| Crystal | Theory | Remark | Hole barrier from the first layer into the second [eV] |
|---|---|---|---|
| InₓAl₁₋ₓP (x = 0.75)–InₓAl₁₋ₓAs (x = 0.8125) heterointerface, pseudomorphic on GaAs(001) | ML-HSE06+SOC | this method failed a lab check | -0.68 |
| CdₓMg₁₋ₓTe (x = 0.6875)–Hg₀.₃₇₅Cd₀.₆₂₅S₀.₃₁₂₅Te₀.₆₈₇₅ heterointerface, pseudomorphic on Hg₀.₆₂₅Zn₀.₃₇₅Te(001) | ML-HSE06+SOC | this method failed a lab check | -0.15 |
| InAs0.875Sb0.125/GaAs0.1875Sb0.8125 on InAs(001) | ML-HSE06+SOC | this method failed a lab check | -0.37 |
| In0.25Ga0.75As0.6875Sb0.3125/AlAs0.3125Sb0.6875 on GaSb(001) | ML-HSE06+SOC | this method failed a lab check | 0.34 |
| AlₓGa₁₋ₓAs (x = 0.25)–ZnSe heterointerface, pseudomorphic on GaAs(001) | ML-HSE06+SOC | this method failed a lab check | 0.80 |
| InₓGa₁₋ₓSb (x = 0.25)–InP heterointerface, pseudomorphic on In₀.₄₉Ga₀.₅₁As(110) | ML-HSE06+SOC | this method failed a lab check | 1.44 |
| Si₁₋ₓGeₓ (x = 0.3125)–Si₀.₆₅₆₂₅Ge₀.₂₅Sn₀.₀₉₃₇₅ heterointerface, pseudomorphic on Ge₀.₉Sn₀.₁(110) | ML-HSE06+SOC | this method failed a lab check | -0.05 |
| AlₓGa₁₋ₓSb (x = 0.625)–In₀.₈₁₂₅Ga₀.₁₈₇₅As₀.₈₁₂₅P₀.₁₈₇₅ heterointerface, pseudomorphic on GaSb(001) | ML-HSE06+SOC | this method failed a lab check | 0.30 |
| In₀.₁₈₇₅Al₀.₃₇₅Ga₀.₄₃₇₅N–GaN heterointerface, pseudomorphic on In₀.₃₁₂₅Ga₀.₆₈₇₅N(0001) | ML-HSE06+SOC | this method failed a lab check | -0.15 |
| In0.0625Ga0.9375As/GaSb on GaSb(001) | ML-HSE06+SOC | this method failed a lab check | -0.24 |
| ZnₓMg₁₋ₓTe (x = 0.375)–Zn₀.₀₆₂₅Mg₀.₉₃₇₅S₀.₄₃₇₅Te₀.₅₆₂₅ heterointerface, pseudomorphic on ZnTe(001) | ML-HSE06+SOC | this method failed a lab check | 0.54 |
| InSb–Zn₀.₅Mg₀.₅S₀.₂₅Te₀.₇₅ heterointerface, pseudomorphic on GaSb(001) | ML-HSE06+SOC | this method failed a lab check | 1.46 |